Estimates for ideal, clean interfaces

cubic RuSi(110) with a monoclinic NbAs$_2$(001) overlayer
functional: estimated r2SCAN+rVV10
remark: this method failed a lab check: work of separation
work of separation (WoS): 3.07 J/m2

cubic Ag(111) with a cubic ScAl$_3$(100) overlayer
functional: estimated r2SCAN+rVV10
work of separation (WoS): 2.28 J/m2

hexagonal AlTi$_4$N$_3$(0001) with a cubic LuRh$_2$(111) overlayer
functional: estimated r2SCAN+rVV10
work of separation (WoS): 5.61 J/m2

cubic HoS(100) with a cubic ZrRh$_3$(100) overlayer
functional: estimated r2SCAN+rVV10
work of separation (WoS): 2.99 J/m2

monoclinic TaSb$_2$(001) with a hexagonal Ti$_5$Si$_3$(10$\bar{1}$0) overlayer
functional: estimated r2SCAN+rVV10
work of separation (WoS): 3.5 J/m2

TaN(10$\bar{1}$0) (P$\bar{6}$2m) with an orthorhombic ScSi(111) overlayer
functional: estimated r2SCAN+rVV10
work of separation (WoS): 3.15 J/m2

I-42d CuAlTe2(110) on Fm-3m Cs2ZrCl6(110)
functional: estimated r2SCAN+rVV10
work of separation (WoS): 0.19 J/m2

cubic HoRh(100) with a rhombohedral Ni$_3$C(10$\bar{1}$4) overlayer
functional: estimated r2SCAN+rVV10
work of separation (WoS): 4.2 J/m2